Neural-network predictions for possibly hypothetical materials (not calculations).

formula	method	remark	result
Al0.3125In0.6875As/Al0.9375In0.0625Sb heterojunction, (001) orientation, at the in-plane lattice constant of In0.875Al0.125As	ML-HSE06 + spin-orbit coupling	this method failed a lab check	conduction band discontinuity ΔEc (positive if higher in In0.0625Al0.9375Sb) 0.89 eV
Al0.4375In0.5625As/GaAs heterojunction, (001) orientation, at the in-plane lattice constant of GaAs	ML-HSE06 + spin-orbit coupling	this method failed a lab check	conduction band discontinuity ΔEc (positive if higher in GaAs) -0.03 eV
Cd0.625Hg0.375S/InP heterojunction, (001) orientation, at the in-plane lattice constant of InP	ML-HSE06 + spin-orbit coupling	this method failed a lab check	conduction band discontinuity ΔEc (positive if higher in InP) 0.57 eV
In0.25Ga0.75As0.3125P0.6875/In0.0625Al0.9375As on GaAs(001)	ML-HSE06 + spin-orbit coupling	this method failed a lab check	conduction band discontinuity ΔEc (positive if higher in In0.0625Al0.9375As) -0.01 eV
Ga0.4375Al0.5625N/In0.25Al0.1875Ga0.5625N heterojunction, (0001) orientation, at the in-plane lattice constant of GaN	ML-HSE06 + spin-orbit coupling	this method failed a lab check	conduction band discontinuity ΔEc (positive if higher in In0.25Al0.1875Ga0.5625N) -1.11 eV
GaAs/In0.25Ga0.75As0.1875P0.8125 heterojunction, (001) orientation, at the in-plane lattice constant of GaAs	ML-HSE06 + spin-orbit coupling	this method failed a lab check	conduction band discontinuity ΔEc (positive if higher in In0.25Ga0.75As0.1875P0.8125) 0.22 eV
Ge0.03125Si0.96875/Si heterojunction, (110) orientation, at the in-plane lattice constant of GaAs	ML-HSE06 + spin-orbit coupling	this method failed a lab check	conduction band discontinuity ΔEc (positive if higher in Si) 0.00 eV
GaSb/In0.1875Al0.5625Ga0.25Sb heterojunction, (001) orientation, at the in-plane lattice constant of GaSb	ML-HSE06 + spin-orbit coupling	this method failed a lab check	conduction band discontinuity ΔEc (positive if higher in In0.1875Al0.5625Ga0.25Sb) 0.42 eV